crystal	space group	case	method	remark	transition level ε(+/0) measured from the VBM [eV]
monoclinic calcium thiocyanate	C2/c	Pr substitutional on Ca (PrCa)	ML-r2SCAN with HSE06 band edges	further charges may be stable; 4f levels left out	3.3
orthorhombic Sc2CaS4	Pnma	Si substitutional on Sc (SiSc)	ML-DFT-HSE06	further charges may be stable	2.2